Approximate values from a learned model for materials that may not exist (not simulated directly).

ThPd₂ [I4/mmm]
functional: ML-r²SCAN
elastic stiffness constant C11: 175 GPa

Cs₄ZnAuAs₂ [C2/m]
functional: ML-r²SCAN+rVV10
predicted band gap including spin-orbit coupling: 0.6 eV